Every entry in this file is a machine-learned estimate of what the listed functional would return, not a calculated or measured result. Some random noise has been added.

This section concerns a film of Ti(0001) on WC-ended W2C(110) (ζ-Fe2N structure) with 0.18 ML of Mg at the interface (remark: not checked against measurements), whose relaxed separation energy per unit area in ML-r2SCAN is 4.55 J/m².
When As on the Sc sublattice in the first coordination shell of a single Mo atom replacing Sc in bixbyite Sc2O3 is treated with ML-HSE06, the binding energy (cost of moving the two defects far apart, all species neutral) is 1.0 eV.
We report the ML-r2SCAN segregation energy for Fe at an interstitial site at the Gd/Si(001) interface (remark: an idealized interface) as -2.1 eV.
What does ML-HSE06 give for the complex binding energy (sum of the two neutral formation energies minus that of the neutral pair) of a complex of Nb substituting for Si and a single B atom replacing Si at nearest-neighbour separation in SiGe, ordered as zinc blende (the real alloy is random)? about 1.06 eV.
As for the amorphous Hf0.6Mg0.4O1.6/Si(001) interface with a substitutional Al atom (remark: an idealized interface; a learned potential made the glass), the segregation energy per dopant atom with ML-r2SCAN comes out at about -1.28 eV.
Density functional theory with ML-r2SCAN puts the work of separation for the Al(111)/Hf-ended HfB2(0001) (aluminium diboride structure) boundary decorated with O at a coverage of 2/3 ML (remark: not checked against measurements) at 0.58 J/m2.
Based on ML-r2SCAN, the energy of segregation (dopant at the optimal interface site minus dopant in the semiconductor) for RhO2 on Si(110) with the Al interstitial at the interface (remark: an idealized interface) is estimated at about -6.3 eV.
The entry for the Ag(111)/orthorhombic perovskite-type LaInO3(010) interface after the addition of 10.8 atoms/nm² of Cr (remark: not checked against measurements) records the ML-r2SCAN work of separation (relaxed, with the impurity staying on whichever surface gives the lower energy) as about 1.6 J/m².
